Machine-learning estimates for real and hypothetical materials

When Ag(001) on KBr(001) (rock salt structure) is calculated with ML-r2SCAN+rVV10 (remark: this method failed a lab check), the equilibrium wetting angle θ_eq is 135 °.

When SrEuI2F2 [P4mm, #99] is calculated with ML-r2SCAN+rVV10, the E(VB) − E(VB−1) in the spin channel of the valence-band maximum is 0.000 eV.

We ran ML-hybrid DFT (HSE06) on Sr3Nd2Tl2FeO8 [P1] and found that its double refraction is 0.074.

When AgCa2LaS4 [P2/m] is calculated with ML-DFT (r2SCAN), the elastic constant C13 is 44 GPa.